Estimated by a model fitted to DFT

According to ML-estimated HSE06 hybrid DFT, Li(Zr)-Lu(Zr) in ordered Hf0.5Zr0.5O2 (Pc, #7) (an ordered alloy) (remark: shallow levels aren't counted) has a (-2/-1) thermodynamic transition level above the valence band edge of 1.44 eV.
At the ML-predicted HSE06 hybrid DFT level, Cd on In's site next to Ga on In's site in bixbyite In2O3 (Ia-3) (remark: shallow levels aren't counted) shows a (-1/0) thermodynamic transition level below the conduction band edge of 1.68 eV.
According to ML-predicted HSE06 hybrid DFT, Ca(Ge)-La(Ge) in alpha-quartz germanium oxide (P3121, #152) has a binding energy (Ca(Ge)′′ + La(Ge)′ → (Ca(Ge)-La(Ge))′′′, positive = bound) of -0.94 eV.
According to surrogate HSE06 hybrid DFT, the Te–vacancy pair moving on the C sublattice in diamond-cubic carbon (-2 charge state) has a migration barrier of 10.1 eV.
At the ML-predicted HSE06 hybrid DFT level, Mg(Si)-Cl(i) in diamond cubic silicon (Fd-3m, #227) shows a binding energy (Mg(Si)′ + Cl(i)• → (Mg(Si)-Cl(i))×, positive = bound) of 1.58 eV.
At the ML-HSE06 hybrid DFT level, Al(Si)-Co(i) in 4H-silicon carbide shows a binding energy (Al(Si)′ + Co(i)• → (Al(Si)-Co(i))×, positive = bound) of 0.78 eV.
According to ML-predicted r2SCAN meta-GGA, the Nb–vacancy pair moving on the Ga sublattice in zinc-blende gallium(III) arsenide (-1 charge state) has a migration barrier of 2.01 eV.
At the surrogate HSE06 hybrid DFT level, Li on Y's site next to Nb on Y's site in cubic Y2O3 (Ia-3) (remark: shallow levels aren't counted) shows a (-1/0) thermodynamic transition level above the valence band edge of 4.07 eV.